Please note that all values here are machine-learned estimates of the indicated method's results, not actual calculations or measurements. Some random noise has been added.

If ML-estimated r2SCAN is used for the Se-on-Ge substitution at the Ge(100) face beneath a layer of CaGe (remark: an idealized interface), the resulting energy of segregation (dopant at the optimal interface site minus dopant in the semiconductor) is about -2.8 eV.
In ML-estimated r2SCAN, the solute segregation energy (energy with the dopant at its preferred interface site less that with it in the semiconductor) associated with the Co/Ge(110) interface with one In atom in place of a host Ge atom (remark: an idealized interface) is -1.53 eV.
We consider a film of In(101) on B-terminated TaB2(0001) with H at 0.38 monolayer coverage at the interface (remark: this method has passed no lab check, and failed one on pairs that react), for which the ML-estimated r2SCAN+rVV10 relaxed work of separation (cost per unit area of detaching the film, with the impurity on the more favourable face) is 1.1 J/m2.
Method: ML-estimated r2SCAN; property: interface segregation energy (lowest-energy interface site minus semiconductor bulk site); structure: a single Se atom replacing Si at the ScGe/Si(110) interface (remark: an idealized interface); value: -3.17 eV.
With exchange and correlation described by ML-estimated HSE06, the Eb (> 0 is attractive) for neutral defects for Mg on Si's site next to Nb on Ge's site in zinc-blende SiGe (F-43m, an ordered alloy) is 1.68 eV.
At the ML-estimated r2SCAN+rVV10 level, the work of separation (relaxed, with the impurity staying on whichever surface gives the lower energy) for Mo2C(111) covered first with 6.1 atoms/nm² of F and then with NiAl(110) (remark: this method has passed no lab check, and failed one on pairs that react) is 1.0 J/m2.
Result for an interstitial Na atom at an interface site in the ErGa2/SiGe(100) stack (remark: an idealized interface), ML-estimated r2SCAN level, segregation energy (negative when the best interface site is more stable than a site inside the semiconductor): about -0.3 eV.
The ML-estimated r2SCAN data give the interfacial dopant segregation energy for the Ni3Ge/Si(100) interface with interstitial Co (remark: an idealized interface) as -1.99 eV.
We report the ML-estimated r2SCAN best-site segregation energy (interface minus semiconductor interior) for Zn substituting for Ge at the interface of Ge(110) with an overlayer of TaAl3 (relaxed from COD 4312726) (remark: an idealized interface) as -0.97 eV.
Using ML-estimated r2SCAN, we find that the relaxed work of adhesion for a layer of Ce(111) on a substrate of ZrC(001) with N at an areal density of 13.6 nm^-2 sandwiched between them (remark: not checked against measurements) is about 1.20 J/m2.
Applied to a rhenium-on-lanthanum substitution adjacent to a nitrogen-on-oxygen substitution in rhombohedral lanthanum aluminate, ML-estimated HSE06 gives the pairing energy (energy released on pairing) for neutral pair from neutral constituents as 1.9 eV.
The short answer is that the ML-estimated HSE06 binding energy (positive if they attract) (between neutral defects) for a complex of a sulfur substitutional on silicon and interstitial chromium in zinc-blende Si0.5Ge0.5 (atomically ordered alloy) is about 0.8 eV.
Our ML-estimated HSE06 estimate of the binding energy E_b (energy released on pairing) for neutral pair from neutral constituents for a defect pair of Se substituting for O and Mo in an interstitial position in m-hafnium oxide is 0.7 eV.
When Se_{Ge}-Mg_{Ge} in zinc-blende SiGe (#216, an ordered alloy) is treated with ML-estimated HSE06, the binding energy (positive if they attract) (between neutral defects) is about 1.89 eV.
For a substitutional vanadium impurity next to a substitutional fluorine impurity in Ge, ML-estimated HSE06 gives the complex binding energy (neutral defects, > 0 is attractive) as 1.90 eV.
